Surrogate-model predictions

polar orthorhombic HfO2, interstitial Mn atom next to the Ti-on-Hf substitution
functional: ML-estimated HSE06
binding energy (positive if they attract) (between neutral defects): 0.78 eV

wurtzite ZnO in P63mc, C on Zn's site next to a vacancy of O
functional: ML-HSE06
binding energy associated with C_Zn(+2) + v_O(+2) → C_Zn–v_O(+4): -0.21 eV

2H-WS2 in P63/mmc, single C atom replacing S paired with Ag on the W sublattice at nearest-neighbour distance
functional: surrogate HSE06
binding energy with the Fermi level at the valence band's top: 0.92 eV

zinc-blende GaAs, Sr_Ga-Cr_i complex
functional: ML-predicted HSE06
binding energy of the +1 complex: 0.94 eV

wurtzite AlN, C_N-Zn_Al pair
functional: surrogate HSE06
binding energy of the pair in charge state +2: 2.45 eV

HfZrO4 in Pc, B on Zr's site next to Sr on Zr's site, an ordered alloy
functional: ML-predicted HSE06
binding energy (positive if they attract) (B_Zr(-1) + Sr_Zr(0) → B_Zr–Sr_Zr(-1)): 1.86 eV

beta-Ga2O3 in C2/m, Ca on Ga's site next to a vacancy of Ga
functional: surrogate HSE06
pair binding energy at total charge -4: -0.66 eV

CuAu-I ordered InGaAs2, Mg substituting for In next to substitutional Zn on the Ga sublattice, an ordered alloy
functional: ML-HSE06
association energy for Mg_In(-1) + Zn_Ga(-1) + 2 h⁺ → Mg_In–Zn_Ga(0): -0.07 eV

beta-SiC, 1NN complex of substitutional Ge on the Si site with the B_C substitutional defect
functional: ML-estimated HSE06
energy gain upon B_C(0) + Ge_Si(0) → B_C–Ge_Si(0): 0.2 eV

wurtzite GaN, fluorine atom occupying a nitrogen site paired with yttrium in place of one gallium atom
functional: surrogate HSE06
binding energy evaluated at the valence band's top: 0.51 eV

MgO in Fm-3m, first-neighbour pair formed by a vacancy on the Mg sublattice and C substituting for Mg
functional: ML-estimated HSE06
binding energy for E_F pinned at the conduction band's bottom: -0.99 eV

germanium, nearest-neighbor pair of interstitial Co and Sb in place of one Ge atom
functional: ML-HSE06
binding energy, neutral complex from neutral partners: -0.15 eV

rutile SnO2, substitutional Lu on the Sn site adjacent to Ba substituting for Sn
functional: surrogate HSE06
binding energy of the -2 complex: 0.1 eV

α-quartz SiO2, Lu on Si's site next to interstitial H
functional: ML-HSE06
fixed-charge binding energy for Lu_Si(-1) + H_i(+1) → Lu_Si–H_i(0): 2.16 eV

zinc-blende CdTe, nearest-neighbour configuration of Sn occupying one Cd site and the V_Cd defect
functional: surrogate HSE06
energy lowering upon pairing, Sn_Cd(0) + v_Cd(-2) → Sn_Cd–v_Cd(-2): 0.21 eV

cubic In2O3, substitutional Zn on the In site as a nearest neighbour of an interstitial Cu atom
functional: estimated HSE06
binding energy (positive if they attract) (Zn_In(-1) + Cu_i(+2) → Zn_In–Cu_i(+1)): 1.54 eV

h-BN in P63/mmc, I_N-Li_i pair
functional: ML-predicted HSE06
binding energy (positive if they attract) (I_N(+2) + Li_i(+1) → I_N–Li_i(+3)): -1.4 eV

hexagonal La2O3 in P-3m1, Si on La's site next to interstitial Cl
functional: surrogate HSE06
charge-neutral pair binding energy: 3.11 eV

wurtzite BeO, one Ag atom in place of a host Be atom directly beside the Ni interstitial
functional: surrogate HSE06
binding energy (positive if they attract) (Ag_Be(-1) + Ni_i(+2) → Ag_Be–Ni_i(+1)): 2.28 eV

rhombohedral LaAlO3 in R-3c, Fe in place of one La atom next to a H interstitial
functional: ML-estimated HSE06
complex binding energy for total charge -2: 1.18 eV

α-Al2O3, one Ca atom in place of a host Al atom and one Hf atom in place of a host Al atom side by side
functional: estimated HSE06
stabilization energy of the pair in Ca_Al(0) + Hf_Al(+1) → Ca_Al–Hf_Al(+1): 0.4 eV

tetragonal SrTiO3, C on Sr's site next to Sc on Sr's site
functional: ML-predicted HSE06
binding energy (positive if they attract) (C_Sr(0) + Sc_Sr(+1) → C_Sr–Sc_Sr(+1)): 0.28 eV

cubic diamond (C), nearest-neighbour pair of one Co atom in place of a host C atom and the O-on-C substitution
functional: ML-estimated HSE06
pair binding energy at total charge 0: 4.15 eV

bulk 2H-MoS2, N on S's site next to interstitial Co
functional: ML-estimated HSE06
binding energy associated with N_S(-1) + Co_i(+1) → N_S–Co_i(0): 0.84 eV

β-Si3N4 in P63/m, nearest-neighbor pair of a Li_i interstitial and substitutional P on the Si sublattice
functional: surrogate HSE06
association energy for P_Si(-1) + Li_i(-1) → P_Si–Li_i(-2): 2.45 eV

quartz-type GeO2, nearest-neighbor pair of a Na interstitial and a Si_O substitution
functional: estimated HSE06
stabilization energy of the pair in Si_O(+2) + Na_i(+1) → Si_O–Na_i(+3): -0.37 eV

InGaZnO4 in P2/m, one Cr atom in an interstitial position adjacent to La substituting for In, an ordered alloy
functional: ML-HSE06
complex binding energy for total charge +3: 0.19 eV

silicon, Co atom at an interstitial site next to a Ni interstitial
functional: surrogate HSE06
binding energy with the Fermi level at mid-gap: 0.11 eV